Estimates only: a machine-learned model predicted what each named method would give, and no value below is a calculation or measurement. Some random noise has been added.

If you need the relaxed work of separation (cost per unit area of detaching the film, with the impurity on the more favourable face) for the beryllium(0001)/Ti-terminated titanium diboride (0001) (aluminium diboride type) junction incorporating 1.6 atoms/nm² of sulfur (remark: not checked against measurements), ML-predicted r²SCAN gives 2.73 J/m2.
The value we adopt for the ML-predicted r²SCAN relaxed interfacial work of separation of the osmium(0001)-on-Pt-terminated PtCoO₂(0001) (delafossite type) interface carrying 10.4 atoms of nitrogen per square nanometre (remark: not checked against measurements) is 3.5 J/m2.
System: the CuPd(110)/lanthanum oxyorthosilicate (1̄01) (X1 oxyorthosilicate type) stack with chlorine at 0.42 monolayer coverage between the layers (remark: this method failed a lab check: a work of adhesion's change between two substrates); functional: ML-predicted r2SCAN+rVV10; work of separation after relaxation: 0.6 J/m2.
Property: work of separation (relaxed separated slabs minus the joined interface, per unit area, with the impurity on its preferred side); system: the indium(101)/zirconia(001) (tetragonal zirconia structure) interface with nitrogen at an areal density of 5.8 nm^-2 (remark: not checked against measurements); ML-predicted r²SCAN value: about 0.38 J/m2.
Next is an overlayer of indium(101) on nickel disilicide (110) (fluorite type) with 2.9e14 atoms/cm² of nitrogen at the buried interface (remark: this method has passed no lab check, and failed one on pairs that react), where ML-predicted r2SCAN+rVV10 puts the work of separation (relaxed separated slabs minus the joined interface, per unit area, with the impurity on its preferred side) at about 1.2 J/m2.
The predicted interfacial work of separation for molybdenum(110) in contact with hafnium oxide (001) (tetragonal zirconia structure) across an interface containing 1.4e15 atoms/cm² of sulfur (remark: not checked against measurements), using ML-predicted r²SCAN, is 0.0 J/m2.
[ML-predicted r2SCAN+rVV10] The relaxed work of separation (impurity left on the energetically preferred surface) for hafnium oxide (111) (baddeleyite structure) covered first with phosphorus impurities at 4.1e14 cm⁻² and then with silver(111) (remark: this method failed a lab check: a work of adhesion's change between two substrates) is 0.8 J/m2.
For reference, the ML-predicted r²SCAN impurity-modified work of separation for a layer of rhodium(001) on a substrate of calcium fluoride (111) (fluorite type) with hydrogen at a dose of 5.9e14 cm^-2 sandwiched between them (remark: not checked against measurements) is about 0.1 J/m2.
With ML-predicted r2SCAN+rVV10, the film-substrate work of separation (including relaxation, with the impurity remaining on the surface where it is more stable) for platinum(111) deposited over 3.5e14 atoms/cm² of carbon on silica(001) (α-cristobalite structure) (remark: this method failed a lab check: a work of adhesion's change between two substrates) is 1.9 J/m2.
The ML-predicted r2SCAN+rVV10 prediction for the relaxed film-substrate work of separation of lithium(110) on B-terminated titanium diboride (0001) (aluminium diboride type) with 11.4 oxygen atoms per square nanometre trapped beneath the film (remark: this method has passed no lab check, and failed one on pairs that react) is 0.5 J/m2.
For the work of separation (relaxed, with the impurity staying on whichever surface gives the lower energy) of molybdenum(110) deposited over fluorine at an areal density of 10.7 nm^-2 on lanthanum scandate (010) (orthorhombic perovskite type) (remark: this method failed a lab check: a work of adhesion's change between two substrates), ML-predicted r2SCAN+rVV10 yields 2.3 J/m2.
